Estimated by a model fitted to DFT

compound	space group	system	functional	remark	result
bulk 2H-WSe2	-	Fe_W-O_Se pair	ML-estimated HSE06	-	association energy for Fe_W(-2) + O_Se(0) → Fe_W–O_Se(-2) 0.12 eV
4H-SiC	-	Cl_C substitution paired with Cl on the C site	ML-estimated HSE06	-	energy gain upon Cl_C(0) + Cl_C(+1) → Cl_C–Cl_C(+1) 1.04 eV
α-quartz GeO2	-	nearest-neighbor pair of a C_i interstitial and W replacing a Ge atom	ML-HSE06	shallow levels aren't counted	-1/-2 thermodynamic level (from VBM) 5.31 eV
wurtzite GaN	P63mc	complex of an extra, interstitial gallium atom and a gallium atom at an interstitial site	surrogate HSE06	-	binding energy (positive if they attract) (Ga_i(+2) + Ga_i(+2) → Ga_i–Ga_i(+4)) -1.01 eV
h-BN	P63/mmc	W substituting for B directly beside the C-on-B substitution	ML-predicted HSE06	-	binding energy (Fermi level at the conduction band's bottom) 1.24 eV
monoclinic HfO2	P21/c	complex of the B_Hf substitutional defect and S at a site normally held by O at nearest-neighbour separation	ML-predicted HSE06	shallow levels aren't counted	thermodynamic charge transition level (-2/-3) from the valence band 5.53 eV
garnet Y3Al5O12	-	interstitial Pd atoms in the 0 charge state	estimated HSE06	-	kinetic barrier to long-range diffusion 0.52 eV
β-Ga2O3	-	nearest-neighbor pair of iron on the gallium site and carbon substituting for gallium	ML-predicted HSE06	-	reaction energy gain for C_Ga(+1) + Fe_Ga(-1) → C_Ga–Fe_Ga(0) 0.74 eV